Surrogate-model predictions (not calculations)

With ML-r²SCAN+rVV10, we obtain for the orthorhombic W2C(010)/tetragonal ZrO2(001) interface (remark: this method failed a lab check) a W_sep of 2.99 J/m2.
With ML-DFT-r2SCAN, we obtain for non-crystalline Ta2O5–HfO2–SiO2 (30.7 mol% Ta2O5, 49.7 mol% HfO2, 19.6 mol% SiO2) (remark: a learned potential made the glass) a low-frequency dielectric constant of 14.8.
With ML-DFT-r2SCAN, we obtain for FeCuO2Br (space group P-1) a hole effective mass m_h* of 2.50 m_e.
With ML-DFT-r2SCAN, we obtain for non-crystalline La0.51Si0.49O1.52N0.15 (remark: a learned potential made the glass) a formation energy per atom of -3.20 eV atom⁻¹.
Calculations on SnBH5Se (space group Cmce, #64) with ML-r²SCAN+rVV10 yield a hole effective mass m_h* of 1.00 m_e.
Calculations on the (10-17) surface of CaLa2Ir (space group R-3m) with ML-DFT-r2SCAN yield a γ_surf of 0.54 J/m2.
Calculations on Dy10Ge2O19 (space group Cmc2_1, #36) with ML-HSEsol yield a formation energy per atom of -3.46 eV atom⁻¹.
Calculations on the (010) surface of Ca17Cu2Sn3IBr12 (space group Cmmm) with ML-RPBE yield an energy of sulfur adsorption with the revised Perdew–Burke–Ernzerhof (RPBE) functional of -1.68 eV.